Learned estimates of DFT results for possibly hypothetical materials

We ran ML-r²SCAN+rVV10 on KRbPrBiSe4 [R-3m] and found that its shear modulus of elasticity is 22.5 GPa.

When CaGa₂ThSe₆ [P1] is calculated with ML-r²SCAN+rVV10, the average electron effective mass is 1.64 m0.

When TlScHf₂S₆ [P3̄1m] is calculated with ML-r²SCAN+rVV10, the average lattice thermal conductivity κL at 300 K without isotope scattering (Boltzmann transport equation, r2SCAN) is 1.95 W/(m K).

When a CuTe/AlGaN₂(0001̄) Schottky contact is calculated with ML-DFT (r2SCAN), the interface energy is 1.88 J m⁻².

When LaScO₃/NaSbO₃, strained to KTaO₃ (001) is calculated with an ML model of a dielectric-dependent hybrid + SOC (remark: this method failed a lab check), the electron barrier from LaScO₃ into NaSbO₃ is -3.93 eV.

When La₂O₃-Al₂O₃-TiO₂ glass (molar ratio 53.5:21.9:24.6) is calculated with ML-r²SCAN+rVV10 (remark: a learned potential made the glass), the E is 89 GPa.

We ran ML-DFT (r2SCAN) on CeZr₃O₈ [P1̄] and found that its ε∞ is 5.22.

When the (010) surface plane of sodium monosulfide [Cmcm] is calculated with ML-DFT (r2SCAN), the IP is 4.23 eV.